Estimated by a model fitted to DFT

When the interface between Ti(0001) and SiC(110) (zinc blende structure) is calculated with ML-estimated r²SCAN+rVV10 (remark: this method failed its lab check), the W_sep is 4.68 J/m^2.
When tetragonal Ir3Si(001) deposited on hexagonal BaAg5(11-21) is calculated with ML-estimated r²SCAN+rVV10, the W_sep is 2.87 J/m^2.
We ran ML-estimated r²SCAN+rVV10 on P4/mmm MnAl(001) on I-42d CuGaS2(110) (remark: this method failed a lab check: work of separation) and found that its W_sep is 1.85 J/m^2.
We ran ML-estimated r²SCAN+rVV10 on cubic ZnFe2O4(100) deposited on tetragonal AgGaSe2(101) and found that its W_sep is 1.05 J/m^2.
When tetragonal Ir3Si(101) deposited on hexagonal AcCl3(10-10) is calculated with ML-estimated r²SCAN+rVV10 (remark: this method failed a lab check: work of separation), the W_sep is 0.58 J/m^2.
When orthorhombic IrSi(010) deposited on tetragonal Sn(110) is calculated with ML-estimated r²SCAN+rVV10, the W_sep is 2.32 J/m^2.
When cubic Ir(111) deposited on β-Mn-type Mo3Al2C(100) is calculated with ML-estimated r²SCAN+rVV10, the W_sep is 4.75 J/m^2.
When R-3c LaAlO3(11-20) on P21/c LaTaO4(001) is calculated with ML-estimated r²SCAN+rVV10, the W_sep is 1.76 J/m^2.
We ran ML-estimated r²SCAN+rVV10 on monoclinic TiO(20-1) deposited on cubic LaCd(110) and found that its W_sep is 1.75 J/m^2.
When Fm-3m LaSe(100) on P63/mmc Tl(10-10) is calculated with ML-estimated r²SCAN+rVV10, the W_sep is 0.86 J/m^2.
We ran ML-estimated r²SCAN+rVV10 on R-3m LiPb(11-20) on P6/mmm TaB2(10-11) and found that its W_sep is 1.49 J/m^2.
When cubic CaO(100) deposited on rhombohedral MgCN2(01-12) is calculated with ML-estimated r²SCAN+rVV10, the W_sep is 0.8 J/m^2.